Estimates, from a fitted model

Columns: ML-estimated highest Raman-active frequency [cm^-1]; ML-estimated average volume per atom [Å³]; ML-estimated formation enthalpy [eV atom⁻¹]
Ba₂Ge₃Zn 217, 27.8, -0.59
Pnma PrZnO3 634, 12.24, -2.74
CuIr₂Ni₃Rh₆Se₁₆ 279, 18.20, -0.41
P6₃/mmc AsCu₃FMgO₆ 907, 11.59, -1.58
Fm-3m KRb2BF6 909, 16.90, -3.15
P2₁2₁2₁ H₃NiO₇SeTb 2194, 10.74, -1.67
Bi₂Mo₀.₉Te₀.₁O₆ 908, 13.79, -1.63
Ca₀.₉₈Ba₀.₀₂Cu₃Ti₄O₁₂ 759, 10.08, -2.60
O₇Re₂Sr₂ 704, 12.77, -2.36
MnO₄Os 754, 11.08, -1.47
Zn2InTaN4 787, 13.32, -0.55
CoInS₃ 369, 19.23, -0.60
F₆Na₂Re 640, 13.46, -2.65
R3̄ GeS₃Zn 407, 20.4, -0.65
Nb₃NiTe₆ 259, 24.4, -0.55
Cl₆LiRb₂Y 300, 27.6, -2.46